Estimates for ideal, clean interfaces

estimated r²SCAN+rVV10 run on Mo3Ga(110)/aluminum nitride (11-20) junction (remark: this method failed a lab check: work of separation) finished: W_sep = 2.87 J/m^2
estimated r²SCAN+rVV10 run on ZrIr3(100)/hexagonal carbon(0001) junction finished: W_sep = 1 J/m^2
estimated r²SCAN+rVV10 run on Fm-3m SnF3(110) on C2/m BaBiO3(10-1) finished: W_sep = 1.61 J/m^2
estimated r²SCAN+rVV10 run on Pmmn TaNi3(001) on P-3m1 SiTe2(0001) finished: W_sep = 2.38 J/m^2
estimated r²SCAN+rVV10 run on lithium oxide (111)/tin disulfide (0001) junction finished: W_sep = 0.34 J/m^2
estimated r²SCAN+rVV10 run on P63/mmc WB2(10-12) on Fm-3m NbN(100) finished: W_sep = 3.19 J/m^2
estimated r²SCAN+rVV10 run on Ta2Ni(110)/barium zirconate (100) junction (remark: this method failed a lab check: work of separation) finished: W_sep = 2.8 J/m^2
estimated r²SCAN+rVV10 run on titanium aluminide (110)/platinum manganese (101) junction finished: W_sep = 3.62 J/m^2
estimated r²SCAN+rVV10 run on copper dialuminide (110)/V3B2(100) junction finished: W_sep = 3.96 J/m^2
estimated r²SCAN+rVV10 run on tin selenide (010) (Cmcm)/SrMg2N2(0001) junction finished: W_sep = 0.64 J/m^2
estimated r²SCAN+rVV10 run on actinium(110)/cobalt digermanide (111) junction finished: W_sep = 2.68 J/m^2
estimated r²SCAN+rVV10 run on cobalt aluminide (110)/copper monotelluride (001) junction finished: W_sep = 1.38 J/m^2
estimated r²SCAN+rVV10 run on I4/m Nb4N5(001) on Pm-3m Ca3SnO(100) (remark: this method failed a lab check: work of separation) finished: W_sep = 1.46 J/m^2
estimated r²SCAN+rVV10 run on cesium(100)/barium metaplumbate (121) junction (remark: this method failed a lab check: work of separation) finished: W_sep = 1.59 J/m^2
estimated r²SCAN+rVV10 run on titanium(0001) bonded to Ti-terminated titanium diboride (0001) (remark: this method has passed no lab check, and failed one on pairs that react) finished: W_sep = 4.49 J/m^2
estimated r²SCAN+rVV10 run on AuSn4(110)/boron arsenate (100) junction (remark: this method failed a lab check: work of separation) finished: W_sep = 0.41 J/m^2